Machine-learning estimates, not calculations

## cubic Mo3Ga(100) on a cubic NiMnSb(111) substrate
ML-predicted r2SCAN+rVV10 results
work of separation: 3.8 J/m²